terbium pentaphosphide [P2₁/m, #11] | ML-r2SCAN | energy separation between the two highest valence bands: 0.21 eV